Formula & Method & Remark & Hole barrier from the first layer into the second [eV] \\
\hline
Al₀.₂₅In₀.₇₅Sb/AlSb, strained to InP (001) & ML-HSE06+SOC & this method failed a lab check & 0.6 \\
Ge₀.₈₇₅Sn₀.₁₂₅/In₀.₁₈₇₅Al₀.₈₁₂₅P, strained to Si₀.₅Ge₀.₅ (001) & ML-HSE06+SOC & this method failed a lab check & 1.8 \\
Si0.1875Ge0.8125/Si0.125Ge0.875 on Si0.40625Ge0.59375(001) & ML-HSE06+SOC & this method failed a lab check & -0.1 \\
Hg₀.₀₆₂₅Zn₀.₉₃₇₅Se₀.₇₅Te₀.₂₅/In₀.₈₇₅Al₀.₁₂₅As, strained to GaAs (001) & ML-HSE06+SOC & this method failed a lab check & -0.6 \\
Hg₀.₁₈₇₅Zn₀.₈₁₂₅S₀.₄₃₇₅Se₀.₅₆₂₅/Ge₀.₈₇₅Sn₀.₁₂₅, strained to GaP (110) & ML-HSE06+SOC & this method failed a lab check & -1.8 \\
Si0.28125Ge0.71875/Si0.875Ge0.125 on Cd0.375Mg0.625S(001) & ML-HSE06+SOC & this method failed a lab check & 0.3 \\
Zn₀.₂₅Mg₀.₇₅Se/Hg₀.₅Cd₀.₅S, strained to In₀.₈₇₅Al₀.₁₂₅P (001) & ML-HSE06+SOC & this method failed a lab check & -0.4 \\
In₀.₀₆₂₅Al₀.₉₃₇₅Sb/GaAs, strained to CdTe (110) & ML-HSE06+SOC & this method failed a lab check & -0.2 \\